# Machine-learning estimates for materials that may not exist

crystal, symmetry, system, method, remark, result
amorphous Ga81Al19 oxide, -, -, ML-r²SCAN, a learned potential made the glass, static relative permittivity 10.7
Bi₂SbAsO₈, #4, -, "ML-HSE06, on the structure from r2SCAN", -, high-frequency dielectric constant 4.68
barium hexafluoroantimonate, #2, H interstitial defect, ML-r2SCAN+rVV10 with HSE06 band edges, further charges may be stable, (0/1+) level relative to the valence band maximum 5.36 eV
half-Heusler NbFeSb(110) deposited on orthorhombic Sc₂S₃(001), -, -, ML-r2SCAN+rVV10, this method failed a lab check, separation work 1.41 J m⁻²
"largely disordered OsZr deposited on amorphous Al₂O₃, with 7 O/nm² at the interface", -, -, ML-r²SCAN, a learned potential made the glass, work of separation W_sep without relaxation 2.97 J m⁻²
Na₃Ga(PO₄)₂, #12, -, ML-r²SCAN, without LO-TO splitting, highest-frequency Γ mode without LO–TO splitting 1171 cm⁻¹
KHPO3F, P21, -, ML-r²SCAN, -, static dielectric constant κ 5.26
ZnTe₀.₁₂₅Se₀.₈₇₅/Hg₀.₃₇₅Zn₀.₆₂₅S₀.₅₆₂₅Se₀.₄₃₇₅ heterostructure on a (001) GaAs substrate, -, -, ML-HSE06 + SOC, this method failed a lab check, valence band step from Hg₀.₃₇₅Zn₀.₆₂₅S₀.₅₆₂₅Se₀.₄₃₇₅ to ZnSe₀.₈₇₅Te₀.₁₂₅ 0.29 eV
(001) RbCd₄P₃ surface, #123, -, ML-r2SCAN+rVV10, -, valence band maximum below the vacuum level 2.20 eV
"PtTi deposited on amorphous HfO₂, with 2 O/nm² at the interface", -, -, ML-r²SCAN, a learned potential made the glass, work of separation W_sep without relaxation 3.75 J m⁻²
Al₂Si₈Os₅Ru₅, #1, -, ML-r²SCAN, -, predicted band gap Eg 0.08 eV
MgCdS₂, #26, -, ML-r²SCAN, -, static dielectric constant κ 7.5
glassy 78HfO₂–7.9La₂O₃–7.3Al₂O₃–6.7Nb₂O₅ (mol%), -, -, ML-r²SCAN, a learned potential made the glass, static relative permittivity 19.5
RuAl(110) on NaTaO3(010) (orthorhombic perovskite structure), -, -, ML-r2SCAN+rVV10, this method failed a lab check, ideal work of separation (W_sep) 0.69 J m⁻²
MnW2Se2S4, Pc, -, ML-r2SCAN+D4, -, formation enthalpy -0.76 eV atom⁻¹
Rh₃PtGa, #15, -, ML-r²SCAN, -, plasma energy ħω_p 3.07 eV
CePd₂Hf, #194, -, ML-r²SCAN, -, formation enthalpy -0.68 eV atom⁻¹
amorphous Zr₀.₉Al₀.₁O₁.₉₅/WSe₂ monolayer, -, -, ML-r2SCAN with hybrid band edges, a learned potential made the glass; this method failed a lab check, electron barrier height 1.10 eV
Y₃NiPd, #10, -, ML-r²SCAN, -, plasma energy ħω_p 2.40 eV
(221) Co₆MnO₈ surface, #225, -, ML-RPBE, -, RPBE ΔE_ads(*H) -0.96 eV
Ca₃Mg deposited on amorphous HfSiO₄, -, -, ML-r²SCAN, a learned potential made the glass, work of separation W_sep without relaxation 2.66 J m⁻²
amorphous Co52Hf26Ta22 oxide, -, -, ML-r2SCAN+rVV10, a learned potential made the glass, elastic modulus 111 GPa
Mg₆Ti₅N₆O₅, #12, -, "ML-r2SCAN, quasi-harmonic to first order", -, r²SCAN orientation-averaged coefficient of linear thermal expansion at room temperature 9.1 10⁻⁶/K
BaLaLu₂CoB₁₈, #5, -, "ML-r2SCAN, quasi-harmonic to first order", -, r²SCAN orientation-averaged coefficient of linear thermal expansion at room temperature 5.6 10⁻⁶/K